LiTePO5 (space group P321, no. 150) by ML-r2SCAN => static relative permittivity 13
PdS (space group P21/m) by ML-r2SCAN+U => bulk elastic modulus 106 GPa
a-SiO2/a-HfO2 interface with B–W oxide interlayer (cation ratio 50:50) by ML-r2SCAN (remark: a learned potential made the glass; this method failed a lab check; the HfO2 is largely crystalline) => ΔV_T -0.21 V
VPd3/InGaAs2(110) Schottky junction by ML-r2SCAN with HSE06 band edges (remark: this method failed a lab check) => Schottky barrier height for electrons 0.0 eV
SiScYTaOx glass (Si:Sc:Y:Ta = 43:23:20:14) by ML-HSE06 (remark: a learned potential made the glass) => predicted energy gap including band tails 5.4 eV
Ca2OF2 (space group I4/mmm) by ML-r2SCAN => effective mass of electrons 0.6 m_e
InGaAs2 covered by a-Al0.8Nd0.2O1.5 by ML-r2SCAN with hybrid band edges (remark: a learned potential made the glass; this method failed a lab check; 4f levels left out) => conduction band offset (Al0.8Nd0.2O1.5 relative to InGaAs2) 3.0 eV
InGaAs (In fraction 0.3125)/GaP heterojunction, pseudomorphic on GaP(110) by ML-HSE06+SOC (remark: this method failed a lab check) => valence band offset (In0.3125Ga0.6875As relative to GaP) 0.9 eV
(110)-oriented Rh4Al13 surface (space group C2/m, no. 12) by ML-r2SCAN => specific surface energy 1.4 J/m2
(11-20)-oriented ZnNb4S8 surface (space group P63mc, no. 186) by ML-r2SCAN+rVV10 => work function φ 5.1 eV
Cu–Ta–Zr glass (73 at.% Cu, 20 at.% Ta and 7 at.% Zr) by ML-r2SCAN (remark: a learned potential made the glass) => ΔE_form 0.1 eV per atom
Sn-Nb-Al-O-N glass (cation ratio Sn:Nb:Al = 86:12:2, N/(N+O) = 0.16) by ML-r2SCAN+rVV10 (remark: a learned potential made the glass) => density 6.3 g/cm^3